Task: estimate the ML-HSE06 result for Cd$_{6}$Si$_{2}$NCl (space group Immm, orthorhombic).
Answer: birefringence 0.28

Task: estimate the ML-HSEsol, of the electrons alone, at long wavelengths result for Al$_{2}$NaP$_{7}$ (space group F$\bar{4}$3m, cubic).
Answer: birefringence 0.04

Q: What does ML-r2SCAN, of the electrons alone, at long wavelengths give for BaW2O7 (space group P-1)?
A: The birefringence is 0.20.

Task: estimate the ML-HSE06 result for sodium orthophosphate (space group I$\bar{4}$2m, tetragonal).
Answer: birefringence 0.00

Q: What does ML-HSE06 give for Ti$_{4}$Co$_{15}$O$_{24}$ (space group P$\bar{3}$m1, trigonal)?
A: The birefringence is 0.03.

Task: estimate the ML-HSE06 result for Rb$_{6}$OTe$_{2}$ (space group Pc, monoclinic).
Answer: birefringence 0.02

Task: estimate the ML-r2SCAN+U+rVV10 and HSE06 result for ScCl3 (space group R-3).
Answer: birefringence 0.13

Q: What does ML-HSE06 give for Ba2O2(SeO3) (space group P21/c)?
A: The birefringence is 0.04.

Task: estimate the ML-PBEsol+U result for RhP$_{2}$O$_{8}$ (space group C2/m, monoclinic).
Answer: birefringence 1.17

Q: What does ML-r2SCAN, of the electrons alone, at long wavelengths give for Tl$_{2}$Li$_{2}$SiTe$_{4}$ (space group Fmm2, orthorhombic)?
A: The birefringence is 0.13.

Q: What does ML-r2SCAN give for NaScS2 (space group R-3m)?
A: The birefringence is 0.38.

Q: What does ML-r2SCAN+U and PBEsol+U give for Cr$_{2}$VNbO$_{7}$ (space group C2/m, monoclinic)?
A: The birefringence is 0.16.

Task: estimate the ML-HSE06 result for caesium permanganate (space group Pnma, orthorhombic).
Answer: birefringence 0.01

Task: estimate the ML-r2SCAN+rVV10 and HSE06 result for CH$_{5}$MnSe$_{4}$P (space group Pnma, orthorhombic).
Answer: birefringence 0.27

Task: estimate the ML-HSE06 result for SbPSe$_{2}$S$_{2}$ (space group P1, triclinic).
Answer: birefringence 0.49

Q: What does ML-r2SCAN give for TiAlNaO$_{4}$ (space group Pmc2$_{1}$, orthorhombic)?
A: The birefringence is 0.24.